Estimates for ideal, clean interfaces

P-6m2 MoC(10-11) on Pm-3m TbMg(100) was studied in estimated r2SCAN+rVV10, where its work of separation (WoS) equals 3.42 J/m^2.
Within estimated r2SCAN+rVV10, Cmcm DyCl3(010) on I41/amd Mg2NF(101) is found to have a work of separation (WoS) of 0.49 J/m^2.
CaF$_2$(110) on top of Ba$_2$TiSi$_2$O$_8$(110) was studied in estimated r2SCAN+rVV10, where its work of separation (WoS) equals 1.31 J/m^2.
Al(001) on NiSi(111) (MnP structure) was studied in estimated r2SCAN+rVV10 (remark: this method has passed no lab check, and failed one on pairs that react), where its interfacial cleavage energy equals 2.73 J/m^2.
Within estimated r2SCAN+rVV10, F-43m CdTe(110) on Pnma Bi2S3(100) is found to have a work of separation (WoS) of 0.24 J/m^2.
Within estimated r2SCAN+rVV10, SiTe$_2$(0001) on top of Cu$_3$Sn(100) is found to have a work of separation (WoS) of 0.71 J/m^2.
Within estimated r2SCAN+rVV10, HfRu(110) on top of SnO$_2$(100) (remark: this method failed a lab check: work of separation) is found to have a work of separation (WoS) of 4.54 J/m^2.
Within estimated r2SCAN+rVV10, Y$_2$C$_3$(100) on top of TaC(100) is found to have a work of separation (WoS) of 1.74 J/m^2.
Within estimated r2SCAN+rVV10, MnPd(001) on top of WS$_2$(0001) (remark: this method failed a lab check: work of separation) is found to have a work of separation (WoS) of 1.11 J/m^2.
Within estimated r2SCAN+rVV10, LaMg(110) on top of OsSb$_2$(110) (remark: this method failed a lab check: work of separation) is found to have a work of separation (WoS) of 2.05 J/m^2.
NdMg$_2$(111) on top of ZrRu(100) was studied in estimated r2SCAN+rVV10, where its work of separation (WoS) equals 3.62 J/m^2.
La(111) on ZrSi$_2$(001) was studied in estimated r2SCAN+rVV10 (remark: this method has passed no lab check, and failed one on pairs that react), where its interfacial cleavage energy equals 2.5 J/m^2.